Estimates, from a fitted model

ML-estimated bandgap [electronvolts]
AsH8N4Cl [Pbcn] 4.93
InH2BrO2 3.94
V<sub>0.01</sub>Ti<sub>0.99</sub>O<sub>2</sub> 3.18
Cs<sub>2</sub>Al<sub>2</sub>GeS<sub>6</sub> 3.48
Ga<sub>0.16</sub>Al<sub>1.84</sub>O<sub>3</sub> 8.15
Eu0.6Hg0.4O 1.69
orthorhombic Pr<sub>5</sub>Sb<sub>2</sub>S<sub>9</sub>F<sub>3</sub> [Pbcm] 1.99
Ba<sub>3</sub>C<sub>8</sub>Cd<sub>8</sub>N<sub>18</sub> 3.16
Sb<sub>1.94</sub>Cr<sub>0.06</sub>S<sub>3</sub> 1.50
Na0.6K0.4AsSe2 1.92
K1.8Cs0.2ZrTeO6 3.71
monoclinic Ca<sub>6</sub>Se<sub>5</sub>Te [C2/m] 3.73
TaCu<sub>2.7</sub>Na<sub>0.3</sub>S<sub>4</sub> 2.68
Gd<sub>2</sub>WO<sub>6</sub> 4.05
YIO<sub>4</sub> 3.85
HoNb<sub>2</sub>BiO<sub>8</sub> 3.47